A fitted model's guesses for known or invented materials

Ni3In2Sn (space group P6/mmm) was studied in ML-DFT-r2SCAN, where its RMS Fermi velocity equals 6.04 ×10⁵ m/s.
Ag1 Au1 La1 Sn1 (space group F-43m, cubic) was studied in ML-DFT-r2SCAN, where its predicted electronic band gap Eg with SOC included equals 0.00 eV.
Bi2 Ca1 Hf1 O6 (space group R3, rhombohedral) was studied in ML-DFT-r2SCAN, where its mean LO phonon frequency ωLO equals 56.5 meV.
In4 N3 (space group R-3m, rhombohedral) was studied in ML-r2SCAN+rVV10, where its ν equals 0.307.
Within ML-r2SCAN+rVV10, Ca1 Cl8 F2 Ga2 H1 Tc1 (space group P2₁/c, monoclinic) is found to have a density of 2.87 g/cc.
Within ML-r2SCAN+U, MgFeReWO10 (space group P312) is found to have a predicted direct-gap volume deformation potential aV of 0.33 eV.
Within ML-DFT-r2SCAN, Ca2 O4 Zr1 (space group Pbca, orthorhombic) is found to have an electron Fröhlich coupling constant of 3.20.
Within ML-DFT-r2SCAN, Au2 Ru1 Y3 (space group P4/mmm, tetragonal) is found to have a solar absorptance of an opaque sample of 41.0 %.
Bi6 Ca2 F40 Mn3 Y4 (space group C2/m, monoclinic) was studied in ML-r2SCAN+U and HSE06, where its lattice contribution to the permittivity ε_latt equals 11.1.
Within ML-DFT-HSE06, Be1 Ga2 Ge1 P4 (space group I-42m, tetragonal) is found to have a predicted direct band gap of 2.06 eV.
Within ML-DFT-r2SCAN, Cr1 Er9 Fe2 Tb9 Te6 (space group P-62m, hexagonal) (remark: 4f moments left out) is found to have a maximum local moment m_max of 3.13 Bohr magnetons.
Cs1 F2 Ga2 In1 O3 (space group R32, rhombohedral) (T/K = 300) was studied in ML-DFT-r2SCAN, where its frequency below which phonons contribute 90% of κL equals 207 cm-1.
Within ML-r2SCAN+rVV10 shifted to the HSE06 gap, Ge5 H1 K1 O4 S2 (space group P2₁/c, monoclinic) is found to have an optical absorption edge at 1 μm⁻¹ (direct transitions only) of 3.23 eV.
Within ML-DFT-HSE06, ordered Ba₀.₉₃₇₅Sr₀.₀₆₂₅Hf₀.₂₅Ti₀.₇₅O₃ (space group R3m, rhombohedral) is found to have a V/N of 13.3 Å3/atom.
Within ML-r2SCAN+rVV10, Ca2 Sb3 (space group Immm, orthorhombic) is found to have an elastic constant C12 of 36 GPa.
Al1 Mg14 Sc1 (space group Amm2, orthorhombic) was studied in ML-DFT-r2SCAN, where its CIELAB lightness L* equals 93.0.